Surrogate-model predictions

monoclinic ZrO2, complex of an As_O substitution and strontium substituting for zirconium / ML-predicted HSE06 / binding energy of the +1 complex: 1.97 eV
wurtzite ZnO, Nb_Zn substitution paired with a S atom occupying an O site / ML-HSE06 / neutral-state association energy: 0.01 eV
α-quartz GeO2 (space group P3121), Cu-on-Ge substitution paired with the Sn-on-Ge substitution at nearest-neighbour distance / surrogate HSE06 / complex binding energy, Cu_Ge(-1) + Sn_Ge(0) → Cu_Ge–Sn_Ge(-1): 0.31 eV
Hf0.5Zr0.5O2 in hafnia's polar orthorhombic form, with Hf and Zr in alternate (001) planes, nearest-neighbour configuration of Se on the O sublattice and Re at a site normally held by Hf / estimated HSE06 / binding energy with pair and constituents neutral: 0.71 eV
SiGe, ordered as zinc blende (the real alloy is random), As_Ge-Fe_i complex / estimated HSE06 / charge-conserving binding energy for As_Ge(+1) + Fe_i(0) + e⁻ → As_Ge–Fe_i(0): 0.1 eV
monoclinic HfO2, one Mg atom in place of a host Hf atom and the Cd-on-Hf substitution side by side / ML-HSE06 / charge-conserving binding energy for Cd_Hf(0) + Mg_Hf(0) → Cd_Hf–Mg_Hf(0): 0.95 eV
4H-SiC, one As atom in place of a host Si atom immediately neighbouring the Al-on-C substitution / ML-estimated HSE06 / binding energy (positive if they attract) (Fermi level at the conduction band's bottom): 1.18 eV
α-Al2O3, Cl on O's site next to K on Al's site / surrogate HSE06 / binding energy (positive if they attract) (Cl_O(+1) + K_Al(+2) → Cl_O–K_Al(+3)): 0.48 eV
zinc-blende GaP (space group F-43m), Mg at a site normally held by Ga immediately neighbouring substitutional Ca on the Ga site / estimated HSE06 / binding energy (positive if they attract) (Ca_Ga(-1) + Mg_Ga(-1) + h⁺ → Ca_Ga–Mg_Ga(-1)): 0.01 eV
beta-Ga2O3 (space group C2/m), V_Ga-Li_i complex / estimated HSE06 / E_B (neutral): 4.49 eV
zinc-blende GaAs, F on As's site next to Re on Ga's site / ML-estimated HSE06 / binding energy (positive if they attract) (F_As(0) + Re_Ga(0) → F_As–Re_Ga(0)): 0.99 eV
bixbyite In2O3, molybdenum atom occupying an indium site paired with strontium replacing an indium atom / surrogate HSE06 / binding energy (positive if they attract) (Mo_In(+3) + Sr_In(-1) → Mo_In–Sr_In(+2)): 1.35 eV
silicon, single Pd atom replacing Si as a nearest neighbour of substitutional In on the Si site / ML-predicted HSE06 / pair binding energy (In_Si(0) + Pd_Si(+1) → In_Si–Pd_Si(+1)): 1.31 eV
alpha-quartz SiO2 (space group P3221), Zn on Si's site next to a vacancy of Si / ML-estimated HSE06 / binding energy (positive if they attract) (Zn_Si(-2) + v_Si(-2) → Zn_Si–v_Si(-4)): -1.33 eV
h-BN (space group P63/mmc), Al_B-Br_N pair / estimated HSE06 / pair binding energy at total charge +1: 1.72 eV
wurtzite GaN, Br_N-F_i pair / estimated HSE06 / binding energy for all-neutral constituents: 3.32 eV
rutile SnO2, B replacing a Sn atom paired with Ga replacing an O atom / ML-predicted HSE06 / association energy for B_Sn(-1) + Ga_O(+5) → B_Sn–Ga_O(+4): 4.37 eV
diamond, first-neighbour pair formed by Sn substituting for C and interstitial Be / ML-estimated HSE06 / equilibrium binding energy at the conduction band's bottom: 0.38 eV
wurtzite AlN, Lu on Al's site next to Sn on Al's site / ML-estimated HSE06 / binding energy at E_F = the valence band's top: -0.07 eV